Properties predicted by machine learning (not first-principles results)

interface of KTaxSb1−xO3 (x = 0.75) with KTaO3, coherently strained to (001)-oriented Ba0.5Sr0.5TiO3
functional: an ML model of a dielectric-dependent hybrid+SOC
remark: this method failed a lab check
hole barrier from the first layer into the second: -0.2 eV

NaTa0.5Sb0.5O3/NaSbO3 on NaSbO3(001)
functional: an ML model of a dielectric-dependent hybrid+SOC
remark: this method failed a lab check
hole barrier from the first layer into the second: 0.2 eV

interface of NaTaxSb1−xO3 (x = 0.25) with SrZrxSn1−xO3 (x = 0.5), coherently strained to (001)-oriented KNbO3
functional: an ML model of a dielectric-dependent hybrid+SOC
remark: this method failed a lab check
hole barrier from the first layer into the second: 0.1 eV

interface of LaScO3 with PbZrO3, coherently strained to (001)-oriented K0.5Ag0.5TaO3
functional: an ML model of a dielectric-dependent hybrid+SOC
remark: this method failed a lab check
hole barrier from the first layer into the second: -0.8 eV

interface of LaScO3 with LaAlO3, coherently strained to (001)-oriented Sr0.5Ca0.5ZrO3
functional: an ML model of a dielectric-dependent hybrid+SOC
remark: this method failed a lab check
hole barrier from the first layer into the second: -0.2 eV

interface of BaxPb1−xSnO3 (x = 0.5) with KxAg1−xTaO3 (x = 0.5), coherently strained to (001)-oriented GdScO3
functional: an ML model of a dielectric-dependent hybrid+SOC
remark: this method failed a lab check
hole barrier from the first layer into the second: 0.0 eV

interface of PbZrO3 with K0.5Na0.5Ta0.25Nb0.75O3, coherently strained to (001)-oriented YScO3
functional: an ML model of a dielectric-dependent hybrid+SOC
remark: this method failed a lab check
hole barrier from the first layer into the second: 0.9 eV

interface of β-AlInxGa1−xO3 (x = 0.25) with β-(AlxGa1−x)2O3 (x = 0.75), coherently strained to (001)-oriented β-AlIn0.25Ga0.75O3
functional: an ML model of a dielectric-dependent hybrid+SOC
remark: this method failed a lab check
hole barrier from the first layer into the second: 0.2 eV

interface of LaxBi1−xScO3 (x = 0.5) with SrxPb1−xSnO3 (x = 0.5), coherently strained to (001)-oriented BaZr0.5Ti0.5O3
functional: an ML model of a dielectric-dependent hybrid+SOC
remark: this method failed a lab check
hole barrier from the first layer into the second: 0.3 eV

La0.5Bi0.5ScO3/PbTiO3 on BiInO3(001)
functional: an ML model of a dielectric-dependent hybrid+SOC
remark: this method failed a lab check
hole barrier from the first layer into the second: -0.4 eV

interface of BaTiO3 with YxBi1−xScO3 (x = 0.5), coherently strained to (001)-oriented KTaO3
functional: an ML model of a dielectric-dependent hybrid+SOC
remark: this method failed a lab check
hole barrier from the first layer into the second: -0.7 eV

interface of LaInxLu1−xO3 (x = 0.25) with LaScO3, coherently strained to (001)-oriented Sr0.5Pb0.5ZrO3
functional: an ML model of a dielectric-dependent hybrid+SOC
remark: this method failed a lab check
hole barrier from the first layer into the second: 0.3 eV